Surrogate-model predictions

crystal & space group & system & functional & result \\
\hline
o-HfO$_2$ & Pca2$_1$, orthorhombic & nickel–magnesium complex (NiHf–MgHf) & ML-estimated HSE06 & binding energy (> 0 is attractive) for neutral defects 1.36 eV \\
Si & - & nitrogen–gold complex (N$_{\mathrm{i}}$–Au$_{\mathrm{Si}}$) & ML-estimated HSE06 & binding energy (> 0 is attractive) for Au$_{\mathrm{Si}}^{0}$ + N$_{\mathrm{i}}^{1+}$ -> (Au$_{\mathrm{Si}}$-N$_{\mathrm{i}}$)$^{1+}$ 1.1 eV \\
α-Al2O3 & R-3c & As on Al's site next to N on O's site & ML-predicted HSE06 & binding energy (> 0 is attractive) for As$_{\mathrm{Al}}^{2+}$ + N$_{\mathrm{O}}^{3+}$ -> (As$_{\mathrm{Al}}$-N$_{\mathrm{O}}$)$^{5+}$ -1.48 eV \\
4H-SiC & P6$_3$mc, hexagonal & copper–vacancy complex (Cu$_{\mathrm{i}}$–Vac$_{\mathrm{C}}$) & surrogate HSE06 & binding energy (> 0 is attractive) for neutral defects 2.97 eV \\
β-Ga$_2$O$_3$ & - & hydrogen–lutetium complex (H$_{\mathrm{i}}$–Lu$_{\mathrm{Ga}}$) & surrogate HSE06 & binding energy (> 0 is attractive) for Lu$_{\mathrm{Ga}}^{0}$ + H$_{\mathrm{i}}^{1+}$ -> (Lu$_{\mathrm{Ga}}$-H$_{\mathrm{i}}$)$^{1+}$ 0.1 eV \\
alpha-quartz SiO2 & P3221 & interstitial Be next to interstitial O & ML-predicted HSE06 & binding energy (> 0 is attractive) for Be$_{\mathrm{i}}^{0}$ + O$_{\mathrm{i}}^{1-}$ -> (Be$_{\mathrm{i}}$-O$_{\mathrm{i}}$)$^{1-}$ 3.3 eV \\